formula & symmetry & theory & formation enthalpy [eV atom⁻¹] \\
\hline
Eu$_3$CrSn$_3$Rh$_{63}$ & P6$_3$/mmc & ML-r2SCAN meta-GGA & -0.10 \\
In$_7$IrTaO$_8$ & F$\bar{4}$3m & ML-r²SCAN+U & -1.67 \\
RbLiPaBr$_6$ & P$\bar{3}$1c & ML-r²SCAN+rVV10 & -1.81 \\
CuZn2BO4 & I-4 & ML-r²SCAN+rVV10 & -1.65 \\
BaMgZnBi2 & P3m1 & ML-r²SCAN+rVV10 & -0.62 \\
W2PtAg & P4/mmm & ML-r2SCAN meta-GGA & 0.06 \\
Li$_7$Mn$_3$Cu$_2$Te$_2$Se$_7$ & P$\bar{1}$ & ML-r²SCAN+rVV10 & -0.93 \\
CaRhF$_5$ & P2$_1$/c & ML-r2SCAN meta-GGA & -2.83 \\